According to ML-r²SCAN, intermetallic Y3Au4Pt2 [Amm2, orthorhombic] has a plasma frequency ωp of 4.05 eV.
According to ML-r²SCAN, Sc2Pd5Ge3 (scandium palladium germanide) [Cmc2_1, orthorhombic] has a plasma frequency ωp of 2.68 eV.
According to ML-r²SCAN, intermetallic ErZnGa [P6_3mc, hexagonal] has a plasma frequency ωp of 2.71 eV.
At the ML-r²SCAN level, ScCo6Ba6 [Immm] shows a plasma frequency ωp of 1.64 eV.
According to ML-r²SCAN, AlTi4BN2 [P6_3/mmc, hexagonal] has an unscreened plasma frequency ωp from the r²SCAN functional of 3.04 eV.
At the ML-r²SCAN level, Nb3Re2Sb2 (niobium rhenium antimonide) [P4/mbm, tetragonal] shows a plasma frequency ωp of 2.92 eV.
At the ML-r²SCAN level, intermetallic Ce2Ni5Cu5 [Pmmm, orthorhombic] shows a plasma frequency ωp of 2.97 eV.
At the ML-r²SCAN level, Ti6NbSn [P63/mmc] shows a plasma frequency ωp of 2.23 eV.
At the ML-r²SCAN level, In4Sr4SiGe3F4 [P4/nmm, tetragonal] shows a plasma frequency ωp of 2.59 eV.
At the ML-r²SCAN level, W2Cr3Gd20C6N4 [Cmmm, orthorhombic] shows a plasma frequency ωp of 1.49 eV.
According to ML-r²SCAN, Ba2MgZn4Si3 (barium magnesium zinc silicide) [P-4m2, tetragonal] has a plasma frequency ωp of 3.30 eV.
At the ML-r²SCAN level, Pd5Au7 [F222] shows a plasma frequency ωp of 5.62 eV.